Predictions of a model fitted to DFT for materials that may not exist (not simulated directly).

Mg$_2$ZnP$_2$ (I$\bar{4}$2d), P-site vacancy ($\mathrm{V_{P}}$)
functional: ML-DD-RSH-CAM
remark: further charges may be stable
transition level ε(+1/0) measured from the VBM: 1.56 eV

LuTaO4 (I41/a)
functional: ML-r²SCAN
average linear thermal expansivity at T = 300 K: 8.2 10⁻⁶/K

melt-quenched amorphous Ga$_{61}$Ge$_{39}$
functional: ML-r2SCAN+rVV10
remark: a learned potential made the glass
ρ: 5.57 g/cm³

platinum (Pt) (P6$_3$/mmc), Cr at infinite dilution
functional: ML-r²SCAN
enthalpy of solution from the pure element: -1.41 eV